Estimates, from a fitted model

Columns: ML-estimated formation enthalpy per atom [eV/atom]; ML-estimated Debye characteristic temperature [K]; ML-estimated thermal conductivity [W/(cm K)]; ML-estimated average atomic volume [Å³]; ML-estimated tensile modulus [GPa]
NaTbF4 is -4.0 375 0.0412 12.9 90
Au3RbBr6Cl4 is -0.52 108 0.00415 30 15
AuCsI4 is -0.66 94.1 0.00439 43 15
Mo1.7Pt0.3 is -0.06 387 0.160 15.5 300
Mg0.62Fe0.38O is -2.5 672 0.078 9.7 210
InMnRh2 is -0.50 287 0.282 15.2 170
Pr2MgSn2HgO9 is -2.5 395 0.0206 13.3 160
TeBr2 is -0.32 125 0.0097 34 19